# Predictions of a model fitted to DFT for possibly hypothetical materials

ML-r2SCAN meta-GGA run on MnFe₃C [Pm-3m] finished: electrical resistivity at 300 K = 43.4 uOhm cm
ML-DFT (PBEsol) run on La2IrGa7 [P-4m2] finished: electrical resistivity at 300 K = 43.6 uOhm cm
ML-DFT (PBEsol) run on V2O(AsO4) [I41/amd] finished: electrical resistivity at 300 K = 104 uOhm cm
ML-r2SCAN meta-GGA run on LiZn3 [P63/mmc] finished: electrical resistivity at 300 K = 6.8 uOhm cm